Estimates for ideal, clean interfaces

Calculations on Ca(111)/Co-terminated FeSi-structured CoSi(111) with estimated r2SCAN+rVV10 (remark: this method has passed no lab check, and failed one on pairs that react) yield a reversible work per unit area to separate the interface into two free surfaces of 2.31 J/m^2. Calculations on CoGa$_{3}$(111) [P4$_{2}$/mnm] covered by TbZn(111) [Pm$\bar{3}$m] with estimated r2SCAN+rVV10 yield a work per unit area to separate the interface into two free surfaces of 2.87 J/m^2. With estimated r2SCAN+rVV10, we obtain for Pbcn Mo2C(010) on R3m CsGeI3(11-20) (remark: this method failed a lab check: work of separation) a work per unit area to separate the interface into two free surfaces of 1.57 J/m^2. Calculations on NbSi$_{2}$(0001) [P6$_{2}$22] covered by MoO$_{2}$(10$\bar{1}$) [P2$_{1}$/c] with estimated r2SCAN+rVV10 yield a work per unit area to separate the interface into two free surfaces of 2.13 J/m^2.